chalconatronite (Na2Cu(CO3)2·3H2O) | ML-r2SCAN+U and HSE06 | electronic part of the relative permittivity (ε_el): 2.33
Li3PO4 (lithium phosphate) (space group Pmn21), nitrogen replacing oxygen (N_O) | ML-HSE06 (remark: further charges may be stable) | ε(0/-1) − E_v: 3.47 eV
Ta9PO25 (space group I-4), neutral Ta vacancy, Ta-rich | ML-r2SCAN | formation energy E_f: 15.55 eV
Al1 La2 O6 Sc1 (space group P21/c), pair of Sc_Al and Al_Sc antisite defects, charge: 0 | ML-r2SCAN | close anti-site pair energy: 0.26 eV